triclinic KInFeIOF3 (space group P-1)
functional: ML-r²SCAN
c-axis hole effective mass: 12.7 m_0

monoclinic C5K5PuOS (space group Pc)
functional: ML-r2SCAN+rVV10
c-axis hole effective mass: 20.1 m_0